Estimates from a network trained on simulations for possibly hypothetical materials (not simulated directly)

Q: What does an ML model of a learned potential give for amorphous Sb21Si24Te48S7?
A: The density is 4.61 g cm⁻³.

Task: estimate the ML model of a learned potential result for amorphous Ge21Sb4Te75.
Answer: density 5.45 g cm⁻³

Q: What does an ML model of a learned potential give for amorphous Si64Y36 oxynitride with 22% N?
A: The density is 3.59 g cm⁻³.

Q: What does an ML model of a learned potential give for non-crystalline silicon aluminum oxynitride (Al/(Si+Al) = 0.45, N/(N+O) = 0.2)?
A: The density is 2.66 g cm⁻³.

Q: What does an ML model of a learned potential give for amorphous Y36Si35Sr29 oxynitride with 35% N?
A: The density is 4.22 g cm⁻³.

Q: What does an ML model of a learned potential give for a-Si0.69Mg0.17Y0.14Ox?
A: The density is 2.75 g cm⁻³.

Task: estimate the ML model of a learned potential result for amorphous Si80Ti20 oxynitride with 33% N.
Answer: density 2.77 g cm⁻³

Task: estimate the ML model of a learned potential result for non-crystalline Si0.65Al0.28Ti0.07O1.86.
Answer: density 2.34 g cm⁻³

Q: What does an ML model of a learned potential give for non-crystalline Ti0.78Si0.22Ox?
A: The density is 3.74 g cm⁻³.

Q: What does an ML model of a learned potential give for amorphous Sr52As36La12 oxide?
A: The density is 4.48 g cm⁻³.

Task: estimate the ML model of a learned potential result for non-crystalline Se0.71Ge0.17Si0.12.
Answer: density 3.54 g cm⁻³

Q: What does an ML model of a learned potential give for non-crystalline Te0.88Mg0.12O1.88?
A: The density is 4.64 g cm⁻³.

Q: What does an ML model of a learned potential give for non-crystalline Ga0.77La0.23Ox?
A: The density is 4.79 g cm⁻³.

Q: What does an ML model of a learned potential give for amorphous Al63Si19Y18 oxide?
A: The density is 3.26 g cm⁻³.

Q: What does an ML model of a learned potential give for amorphous Ge57As15Se28?
A: The density is 4.77 g cm⁻³.

Q: What does an ML model of a learned potential give for amorphous Si45Al42Sc13 oxide?
A: The density is 2.62 g cm⁻³.

Task: estimate the ML model of a learned potential result for non-crystalline silicon scandium aluminum lanthanum oxynitride (Sc/(Si+Sc+Al+La) = 0.25, Al/(Si+Sc+Al+La) = 0.18, La/(Si+Sc+Al+La) = 0.08, N/(N+O) = 0.31).
Answer: density 3.38 g cm⁻³

Task: estimate the ML model of a learned potential result for non-crystalline silicon magnesium yttrium oxynitride (Mg/(Si+Mg+Y) = 0.22, Y/(Si+Mg+Y) = 0.04, N/(N+O) = 0.24).
Answer: density 2.72 g cm⁻³

Q: What does an ML model of a learned potential give for non-crystalline silicon aluminum yttrium oxynitride (Al/(Si+Al+Y) = 0.41, Y/(Si+Al+Y) = 0.13, N/(N+O) = 0.22)?
A: The density is 3.10 g cm⁻³.

Q: What does an ML model of a learned potential give for amorphous Se oxynitride with 37% N?
A: The density is 3.72 g cm⁻³.

Task: estimate the ML model of a learned potential result for non-crystalline S0.55As0.23Ge0.11Ga0.11.
Answer: density 3.20 g cm⁻³

Task: estimate the ML model of a learned potential result for non-crystalline silicon titanium tantalum scandium oxynitride (Ti/(Si+Ti+Ta+Sc) = 0.13, Ta/(Si+Ti+Ta+Sc) = 0.11, Sc/(Si+Ti+Ta+Sc) = 0.11, N/(N+O) = 0.37).
Answer: density 3.58 g cm⁻³

Task: estimate the ML model of a learned potential result for amorphous Si74Sc19La7 oxide.
Answer: density 2.72 g cm⁻³

Q: What does an ML model of a learned potential give for non-crystalline Te0.81Si0.12Ga0.07?
A: The density is 5.13 g cm⁻³.